Estimates for ideal, clean interfaces

WB2(10-12) deposited on Pt2B(0001) by surrogate r²SCAN+rVV10 → work per unit area to separate the interface into two free surfaces 3.6 J/m^2
Pm-3m NiAl(111) on I-42d CaGeN2(110) by surrogate r²SCAN+rVV10 (remark: this method failed a lab check: work of separation) → work per unit area to separate the interface into two free surfaces 2.2 J/m^2
Cu3Al(100) deposited on AgCoO2(0001) by surrogate r²SCAN+rVV10 (remark: this method failed a lab check: work of separation) → work per unit area to separate the interface into two free surfaces 2.3 J/m^2
HoAuSn(110) deposited on Y6WO12(01-12) by surrogate r²SCAN+rVV10 → work per unit area to separate the interface into two free surfaces 1.8 J/m^2
ZrRh3(100) deposited on Ca3Ti2O7(100) by surrogate r²SCAN+rVV10 (remark: this method failed a lab check: work of separation) → work per unit area to separate the interface into two free surfaces 2.3 J/m^2
tetragonal zirconia-structured HfO2(101) with a Bi(0001) overlayer by surrogate r²SCAN+rVV10 (remark: this method failed a lab check: a work of adhesion's change between two substrates) → reversible work per unit area to separate the interface into two free surfaces 0.3 J/m^2
Pm-3m ScPt3(111) on Pm-3m TiRu(111) by surrogate r²SCAN+rVV10 → work per unit area to separate the interface into two free surfaces 4 J/m^2
SrMg(110) deposited on cubic TaN(100) by surrogate r²SCAN+rVV10 → work per unit area to separate the interface into two free surfaces 1.5 J/m^2
Li3NbO4(100) deposited on Mg3NF3(100) by surrogate r²SCAN+rVV10 → work per unit area to separate the interface into two free surfaces 1.8 J/m^2
MnPt(110) deposited on TaTe2(20-1) by surrogate r²SCAN+rVV10 → work per unit area to separate the interface into two free surfaces 1.3 J/m^2
Im-3m Ta(111) on Pm-3m ZrIr3(100) by surrogate r²SCAN+rVV10 → work per unit area to separate the interface into two free surfaces 6 J/m^2
V3Si(100) deposited on Ba4Sb2O(001) by surrogate r²SCAN+rVV10 (remark: this method failed a lab check: work of separation) → work per unit area to separate the interface into two free surfaces 1.3 J/m^2
NbC(100) deposited on V3S(100) by surrogate r²SCAN+rVV10 → work per unit area to separate the interface into two free surfaces 3.5 J/m^2
Pd(110) deposited on Ca(110) by surrogate r²SCAN+rVV10 → work per unit area to separate the interface into two free surfaces 3.7 J/m^2
Pd(111) deposited on ZnTiO3(10-14) by surrogate r²SCAN+rVV10 (remark: this method failed a lab check: work of separation) → work per unit area to separate the interface into two free surfaces 1.3 J/m^2
I4/mcm Ir3Si(101) on R-3c Ga2O3(10-11) by surrogate r²SCAN+rVV10 (remark: this method failed a lab check: work of separation) → work per unit area to separate the interface into two free surfaces 2.3 J/m^2